Zn3Cu7Bi4Pd15Au18 in P3m1 | ML-DFT (r2SCAN) | electron-phonon resistivity at 300 K: 17 uOhm cm
Cu4Ag12Bi7MoO32 in No. 1 | ML-r2SCAN+U | enthalpy of formation: -0.8 eV/atom